Calculated results with some random noise added

{"formula": "HfO2", "sg": "Pca21", "case": "N on O's site next to Ti on Hf's site", "xc": "approximate HSE06 hybrid DFT", "transition level ε(3−/5−) measured from the VBM [eV]": 5.86}
{"formula": "baddeleyite (zirconia)", "case": "Sc_Zr-Si_Zr complex", "xc": "approximate HSE06 hybrid DFT", "transition level ε(0/−) measured from the VBM [eV]": 0.85}
{"formula": "α-quartz silica", "case": "Zr_Si-Zr_Si complex", "xc": "approximate HSE06 hybrid DFT", "transition level ε(0/−) measured from the VBM [eV]": 6.88}
{"formula": "4H-silicon carbide", "case": "defect pair of a vanadium-for-silicon substitution and the carbon self-interstitial", "xc": "approximate HSE06 hybrid DFT", "transition level ε(2+/+) measured from the VBM [eV]": 0.94}
{"formula": "wurtzite aluminum nitride", "case": "Ti_Al-Zn_Al complex", "xc": "approximate HSE06 hybrid DFT", "remark": "at or just beyond a band edge in HSE06", "transition level ε(−/2−) measured from the VBM [eV]": 5.72}
{"formula": "α-alumina", "sg": "R-3c", "case": "Ti_Al-Y_Al complex", "xc": "approximate HSE06 hybrid DFT", "transition level ε(0/−) measured from the VBM [eV]": 6.03}